# Learned estimates of DFT results for known or invented materials (not calculations)

With ML-HSE06 hybrid DFT, we obtain for As vacancy in MgMnGe2As4 (I-4) (remark: further charges may be stable) an E(0/-) - E_VBM of 0.60 eV.

Calculations on C substituting for P in LaMgPO (P4/nmm) with ML-HSE06 hybrid DFT (remark: further charges may be stable) yield an E(0/-) - E_VBM of 1.00 eV.